According to ML-r²SCAN+rVV10, the monolayer Bi₂Se₃/1T-TaS₂ interface has an unrelaxed work of adhesion of 0.27 J/m².